BaY2Si3O10 (P21/m) | ML-r²SCAN shifted to the HSE06 gap with spin–orbit coupling | direct absorption onset at α = 10 μm⁻¹: 7.6 eV
KLi$_{3}$TcO$_{5}$ (C2/m) | ML-r2SCAN meta-GGA | net spin moment: 0.00 μB per atom
Sr$_{2}$Mg$_{5}$Ti$_{8}$O$_{22}$F$_{2}$ (C2/m) | ML-r2SCAN meta-GGA | specific heat at constant volume at 298 K: 0.68 J g⁻¹ K⁻¹
SrZn$_{6}$NiRu (P$\bar{3}$m1) | ML-r2SCAN meta-GGA | reflectivity (650 nm): 57 %